Machine-learning estimates, not calculations

| Compound | Space group | Case | Functional | Remark | Result |
|---|---|---|---|---|---|
| wurtzite GaN | P63mc | complex of a C_N substitution and Cu in place of one Ga atom | ML-predicted HSE06 | - | binding energy with the Fermi level at the valence band's top 4.31 eV |
| hexagonal La2O3 | - | Br_O + V_O complex [+3] | ML-predicted r2SCAN | - | migration energy 1.59 eV |
| NiSi | Pnma | substitutional Co on the Si sublattice diffusing with a Si vacancy, orthorhombic | ML-predicted r2SCAN | - | migration barrier 1.64 eV |
| monoclinic ZrO2 | - | Ca in place of one Zr atom paired with substitutional W on the Zr sublattice | ML-estimated HSE06 | shallow levels aren't counted | 0/-1 ionization level above the VBM 3.4 eV |